rutile-structured MgF<sub>2</sub>(110)/CuPd(110) interface by ML-r²SCAN+rVV10 with HSE06 band edges -> n-type SBH 3.24 eV
tetragonal Ti<sub>10</sub>Nb<sub>15</sub>Zn<sub>3</sub>B<sub>10</sub>Pt<sub>2</sub> (space group I4/mcm, no. 140) by ML-DFT-r2SCAN -> ΔH<sub>f</sub> -0.57 eV atom⁻¹
tetragonal LaBaS<sub>2</sub>F (space group P4/nmm, no. 129) by ML-r²SCAN+rVV10 -> m<sub>e</sub>* 0.48 mₑ
PtIn<sub>2</sub>(110)/BAs(110), fit 2 by ML-r²SCAN+rVV10 (remark: this method failed a lab check) -> ideal work of separation 1.43 J m⁻²
tetragonal Nb<sub>2</sub>AcCsO<sub>7</sub> (space group P4/mmm, no. 123) by ML-DFT-r2SCAN -> m<sub>e</sub>* 0.50 mₑ
HfSe3 (space group P21/m), As on Se's site by ML-r²SCAN+rVV10 with HSE06 band edges (remark: further charges may be stable) -> (0/-) acceptor level above the valence band 0.49 eV
tetragonal CuBa<sub>2</sub>Te<sub>4</sub>(1 0 0) surface (space group P-4m2, no. 115) by ML-r²SCAN+rVV10 -> electron work function 4.29 eV
tetragonal Pb<sub>3</sub>YZn<sub>2</sub>O<sub>9</sub> (space group P-4m2, no. 115) by ML-r²SCAN+U -> estimated E<sub>g</sub> 0.00 eV
InGaAs (In content 31.25%)/Al<sub>0.75</sub>Ga<sub>0.25</sub>As<sub>0.4375</sub>Sb<sub>0.5625</sub> heterostructure, strained to InP (001) by ML-HSE06 + SOC (remark: this method failed a lab check) -> VBO (first layer relative to the second layer) -0.06 eV
hexagonal SnZnRu<sub>2</sub>(10-10) surface (space group P6<sub>3</sub>/mmc, no. 194) by ML-r²SCAN+rVV10 -> electron work function 4.59 eV
orthorhombic Ti<sub>3</sub>BaRa<sub>2</sub>O<sub>9</sub> (space group Cmm2, no. 35) by ML-DFT-HSE06 -> estimated E<sub>g</sub> 3.48 eV
Ti6PdIn (space group Pm-3) by ML-DFT-r2SCAN -> resistivity ρ at 300 K 88 uOhm cm
melt-quenched amorphous Si<sub>0.79</sub>Ge<sub>0.21</sub>O<sub>0.724</sub>N<sub>0.85</sub> by ML-r²SCAN+rVV10 (remark: a learned potential made the glass) -> formation energy per atom (E<sub>form</sub>) -1.63 eV atom⁻¹
melt-quenched amorphous Hf<sub>0.47</sub>Ti<sub>0.32</sub>Si<sub>0.21</sub>O<sub>1.455</sub>N<sub>0.364</sub> by ML-r²SCAN with HSE06's shift (remark: a learned potential made the glass; this method failed a lab check) -> estimated optical band gap E<sub>g</sub> from the Tauc plot 3.60 eV
orthorhombic C<sub>4</sub>H<sub>4</sub>O<sub>3</sub>N<sub>2</sub> (space group P2<sub>1</sub>2<sub>1</sub>2<sub>1</sub>, no. 19) by ML-DFT-r2SCAN -> orientation-averaged linear expansion coefficient α(300 K) 22.2 ppm/°C
monolayer h-BN on Pd(110) by ML-r²SCAN+rVV10 -> unrelaxed W<sub>sep</sub> 0.74 J m⁻²